# Predictions of a model fitted to DFT for known or invented materials (not first-principles results)

Compound & Symmetry & Case & Theory & Result \\
\hline
Ca12Ti2C11 & I-4m2, No. 119 & T = 300 K & ML-r²SCAN & k_L (no isotope scattering) 2.71 W/(m K) \\
Mg2TiO4 & P-3 & temperature: 300 & ML-r²SCAN & lattice contribution to the thermal conductivity at 300 K (directional average, single isotope per element, r2SCAN + BTE) 10.1 W/(m K) \\
InAgGe2TeS & R-3m & - & ML-r²SCAN+rVV10 & lattice contribution to the thermal conductivity at 300 K (directional average, single isotope per element, r2SCAN + BTE) 1.94 W/(m K) \\
Ca3ZnS4 & P-43m, No. 215 & - & ML-r²SCAN & lattice contribution to the thermal conductivity at 300 K (directional average, single isotope per element, r2SCAN + BTE) 5.6 W/(m K) \\
Cs2PbSn2Se4 & C2/m, No. 12 & T = 300 K & ML-r²SCAN & k_L (no isotope scattering) 0.44 W/(m K) \\
Cd2As2Te & P2221, No. 17 & T = 300 K & ML-r²SCAN+rVV10 & k_L (no isotope scattering) 1.92 W/(m K) \\
ordered V3Mo0.5W0.5Se8 & P63/mmc, No. 194 & - & ML-r²SCAN+rVV10 & lattice contribution to the thermal conductivity at 300 K (directional average, single isotope per element, r2SCAN + BTE) 18.4 W/(m K) \\
Cd2Ti7O16 & R-3, No. 148 & T = 300 K & ML-r²SCAN & k_L (no isotope scattering) 2.88 W/(m K) \\
ordered Mg0.75Zn0.25Se & P-43m, No. 215 & T = 300 K & ML-r²SCAN & k_L (no isotope scattering) 16.4 W/(m K) \\
SrRhF6 & P-1, No. 2 & - & ML-r²SCAN & lattice contribution to the thermal conductivity at 300 K (directional average, single isotope per element, r2SCAN + BTE) 1.72 W/(m K) \\
Ba6Sn3Sb2As3P & P21/m, No. 11 & temperature: 300 & ML-r²SCAN+rVV10 & lattice contribution to the thermal conductivity at 300 K (directional average, single isotope per element, r2SCAN + BTE) 0.94 W/(m K) \\
KHg2AlTe4 & P21, No. 4 & T = 300 K & ML-r²SCAN & k_L (no isotope scattering) 0.290 W/(m K) \\
Au3Sc2GaO6 & C2/m & at 300 K & ML-r²SCAN & k_L (no isotope scattering) 12.2 W/(m K) \\
Li2O(SeO3) & Ama2 & at 300 K & ML-r²SCAN & k_L (no isotope scattering) 3.06 W/(m K) \\
In3AsS3 & R3m, No. 160 & T = 300 K & ML-r²SCAN & k_L (no isotope scattering) 2.62 W/(m K) \\
Sr2Y2Se5 & Pnnm, No. 58 & - & ML-r²SCAN & lattice contribution to the thermal conductivity at 300 K (directional average, single isotope per element, r2SCAN + BTE) 1.98 W/(m K) \\
Sn2O(VO4)2 & Cc & at 300 K & ML-r²SCAN & k_L (no isotope scattering) 2.32 W/(m K) \\
Ba4GeBr4 & C2/m, No. 12 & T = 300 K & ML-r²SCAN+rVV10 & k_L (no isotope scattering) 1.07 W/(m K) \\
SiGe4Se2S4O4 & P-1, No. 2 & T = 300 K & ML-r²SCAN & k_L (no isotope scattering) 2.21 W/(m K) \\
Tl2VO4 & P-3m1 & temperature: 300 & ML-r²SCAN & lattice contribution to the thermal conductivity at 300 K (directional average, single isotope per element, r2SCAN + BTE) 0.85 W/(m K) \\
SrZn3Ga5Ge4N13 & P1, No. 1 & - & ML-r²SCAN+rVV10 & lattice contribution to the thermal conductivity at 300 K (directional average, single isotope per element, r2SCAN + BTE) 18.0 W/(m K) \\
Ca3BP3 & C2, No. 5 & T = 300 K & ML-r²SCAN & k_L (no isotope scattering) 3.17 W/(m K) \\
YAg(SO4)2 & F-43m, No. 216 & T = 300 K & ML-r²SCAN & k_L (no isotope scattering) 1.31 W/(m K) \\
CaHF & P4/nmm, No. 129 & T = 300 K & ML-r²SCAN & k_L (no isotope scattering) 8.5 W/(m K) \\
TiZr2SbO8 & C2/m, No. 12 & T = 300 K & ML-r²SCAN+U & k_L (no isotope scattering) 6.1 W/(m K) \\
Li2TaSbO6 & R3, No. 146 & - & ML-r²SCAN & lattice contribution to the thermal conductivity at 300 K (directional average, single isotope per element, r2SCAN + BTE) 9.6 W/(m K) \\
BaMn2Bi2 & P-3m1, No. 164 & T = 300 K & ML-r²SCAN & k_L (no isotope scattering) 4.6 W/(m K) \\
Cu2CdSiSe2S2 & Fmm2 & at 300 K & ML-r²SCAN+rVV10 & k_L (no isotope scattering) 3.4 W/(m K) \\
BaCaLaBiO6 & Pc, No. 7 & - & ML-r²SCAN+rVV10 & lattice contribution to the thermal conductivity at 300 K (directional average, single isotope per element, r2SCAN + BTE) 2.27 W/(m K) \\
PdGe15O32 & C2, No. 5 & T = 300 K & ML-r²SCAN & k_L (no isotope scattering) 23.0 W/(m K) \\
Pb3(BO3)2 & P-1, No. 2 & T = 300 K & ML-r²SCAN+U & k_L (no isotope scattering) 0.98 W/(m K) \\
ZnV2O(PO4)2 & Fddd & at 300 K & ML-r²SCAN+U & k_L (no isotope scattering) 2.49 W/(m K) \\